ML-r2SCAN predicts that Bi2Sn4Sc4LaSe8 (space group No. 160) has a room-temperature resistivity of 58 μΩ-cm. ML-r2SCAN+rVV10 predicts that In2P2S6 (space group No. 8) has an effective mass of electrons of 0.5 m0. ML-r2SCAN gives Hf2Ga on ZnS(001) an areal energy density of the interface of -0.2 J m-2. ML-r2SCAN gives Zr3Si2 on AlGaAs2(110) an areal energy density of the interface of 0.6 J m-2. ML-r2SCAN predicts that PdCu2Ga10La (space group No. 12) has an enthalpy of formation of -0.3 eV/atom. ML-r2SCAN gives Al2ZnSiP4 (space group No. 121) an electronic contribution to the dielectric constant from r2SCAN of 8. ML-HSE06 predicts that V2SrBaO7(0 1 0) (space group No. 2) (from the bulk band edges) has an IP of 8.0 eV. ML-r2SCAN predicts that a (10-11) slab of copper metagermanate (CuGeO3) (space group No. 148) (from the bulk band edges) has an IP of 6.7 eV. ML-r2SCAN predicts that Au3Be deposited on a-HfO2 (remark: a learned potential made the glass) has an unrelaxed interfacial separation energy per unit area of 1.9 J m-2. ML-DD-RSH-CAM gives N substituting for O in MgCaGe2O6 (space group No. 15) (remark: further charges may be stable) a (0/-) level relative to the valence band maximum of 3.6 eV. ML-r2SCAN+rVV10 gives Al2TiO5(010) (Cmcm) deposited on Al(111) (Fm-3m) (remark: this method failed a lab check) a work of separation W_sep of 1.2 J m-2. ML-r2SCAN gives Zn6Sr2Si3 (space group No. 189) a room-temperature resistivity of 50 μΩ-cm.